Estimated by a model fitted to DFT

* MgO, diffusion of the As<sub>Mg</sub>-V<sub>Mg</sub> complex, q=-1: surrogate DFT (r2SCAN) migration barrier 2.59 eV
* o-HfO<sub>2</sub> [Pca2<sub>1</sub>, orthorhombic], Li<sub>i</sub>-Mg<sub>Hf</sub>: ML-estimated hybrid DFT (HSE06) (remark: shallow levels aren't counted) E(+2/+1) - E<sub>VBM</sub> 0.52 eV
* 4H-SiC [P6<sub>3</sub>mc, hexagonal], In<sub>C</sub>-B<sub>Si</sub>: ML-hybrid DFT (HSE06) (remark: shallow levels aren't counted) E(+2/+1) - E<sub>VBM</sub> 0.14 eV
* In2O3 [Ia-3], Cd migration by the vacancy mechanism, bixbyite, on In's site, paired with a vacancy of In, charge -4: ML-estimated DFT (r2SCAN) migration barrier 2.09 eV
* β-Ga2O3 [C2/m], Lu on Ga's site next to interstitial F: ML-estimated hybrid DFT (HSE06) pairing energy for neutral pair from neutral constituents (energy released on pairing) 0.59 eV
* Si, interstitial H atom paired with substitutional vanadium: ML-predicted hybrid DFT (HSE06) (remark: shallow levels aren't counted) E(+2/+1) - E<sub>VBM</sub> 0.07 eV
* InP, Zn<sub>In</sub>-Ti<sub>In</sub>: estimated hybrid DFT (HSE06) pairing energy for (Ti<sub>In</sub>–Zn<sub>In</sub>)<sup>0</sup> from Ti<sub>In</sub><sup>+1</sup> + Zn<sub>In</sub><sup>-1</sup> (energy released on pairing) 0.31 eV
* ZrHfO<sub>4</sub> [Pc, monoclinic], Re<sub>Hf</sub>-F<sub>O</sub>, ordered arrangement of the alloy atoms: ML-predicted hybrid DFT (HSE06) (remark: shallow levels aren't counted) E(0/-1) - E<sub>VBM</sub> 4.61 eV
* Al<sub>2</sub>O<sub>3</sub> [C2/m, monoclinic], diffusion of the W<sub>Al</sub>-V<sub>Al</sub> complex, θ-phase, q=-2: surrogate DFT (r2SCAN) migration barrier 3.23 eV
* wurtzite ZnO [P63mc], Fe on Zn's site next to Si on O's site: ML-hybrid DFT (HSE06) pairing energy for neutral pair from neutral constituents (energy released on pairing) 0.72 eV
* GaN, V<sub>Ga</sub>-Cl<sub>N</sub>: estimated hybrid DFT (HSE06) pairing energy for (Cl<sub>N</sub>–V<sub>Ga</sub>)<sup>+1</sup> from Cl<sub>N</sub><sup>+2</sup> + V<sub>Ga</sub><sup>-1</sup> (energy released on pairing) 3.22 eV
* β-Si<sub>3</sub>N<sub>4</sub>, Sn<sub>Si</sub>-N<sub>Si</sub>: ML-hybrid DFT (HSE06) (remark: shallow levels aren't counted) E(-3/-5) - E<sub>VBM</sub> 4.95 eV
* GaAs, N<sub>i</sub>-C<sub>As</sub>: estimated hybrid DFT (HSE06) (remark: shallow levels aren't counted) E(-1/-2) - E<sub>VBM</sub> 1.18 eV
* wurtzite AlN [P63mc], Lu on Al's site next to interstitial N: surrogate hybrid DFT (HSE06) (remark: shallow levels aren't counted) E(-1/-3) - E<sub>VBM</sub> 4.86 eV
* alpha-quartz SiO2 [P3221], K on Si's site next to interstitial Na: ML-hybrid DFT (HSE06) pairing energy for (K<sub>Si</sub>–Na<sub>i</sub>)<sup>+2</sup> from K<sub>Si</sub><sup>+1</sup> + Na<sub>i</sub><sup>+1</sup> (energy released on pairing) 0.03 eV
* monoclinic ZrO<sub>2</sub> [P2<sub>1</sub>/c, monoclinic], Y<sub>Zr</sub>-P<sub>O</sub>: ML-estimated hybrid DFT (HSE06) pairing energy for (P<sub>O</sub>–Y<sub>Zr</sub>)<sup>+2</sup> from P<sub>O</sub><sup>+3</sup> + Y<sub>Zr</sub><sup>-1</sup> (energy released on pairing) 0.92 eV
* hexagonal La<sub>2</sub>O<sub>3</sub> [P-3m1, trigonal], Hf<sub>La</sub>-C<sub>La</sub>: estimated hybrid DFT (HSE06) pairing energy for neutral pair from neutral constituents (energy released on pairing) 2.34 eV
* Pt, diffusion of the Co<sub>Pt</sub>-V<sub>Pt</sub> complex: ML-estimated DFT (r2SCAN) migration barrier 1.21 eV
* CuAu-type GaInAs<sub>2</sub>, Zn<sub>Ga</sub>-Si<sub>As</sub>, ordered arrangement of the alloy atoms: estimated hybrid DFT (HSE06) pairing energy for n-type limit, E<sub>F</sub> = E<sub>c</sub> (energy released on pairing) -0.56 eV
* rutile GeO2 [P42/mnm], Mg on Ge's site next to interstitial Cl: ML-estimated hybrid DFT (HSE06) (remark: shallow levels aren't counted) E(+1/0) - E<sub>VBM</sub> 0.69 eV
* anatase TiO<sub>2</sub>, Ni<sub>i</sub>-Ge<sub>Ti</sub>: surrogate hybrid DFT (HSE06) pairing energy for (Ge<sub>Ti</sub>–Ni<sub>i</sub>)<sup>+1</sup> from Ge<sub>Ti</sub><sup>0</sup> + Ni<sub>i</sub><sup>+1</sup> (energy released on pairing) 0.16 eV
* ZnTe, diffusion of the Ag<sub>Zn</sub>-V<sub>Zn</sub> complex, q=-1: ML-estimated hybrid DFT (HSE06) migration barrier 1.38 eV
* MoS2 [P63/mmc], Ca migration by the interstitial mechanism, bulk 2H, charge +2: estimated hybrid DFT (HSE06) migration barrier 1.33 eV
* Sc2O3 [Ia-3], Pd migration by the interstitial mechanism, bixbyite, charge 0: surrogate DFT (r2SCAN) migration barrier 0.87 eV